A fitted model's guesses for materials that may not exist (not calculations).

ML-HSEsol, of the electrons alone, at long wavelengths predicts that Ga8SbP7 (F-43m) has a birefringence of 0.001.